Estimated by a model fitted to DFT

bixbyite In2O3 in Ia-3, #206, oxygen–manganese complex (O_i–Mn_In) by ML-estimated hybrid DFT (HSE06) (remark: shallow levels aren't counted) => donor ionization energy (0/+1) 1.21 eV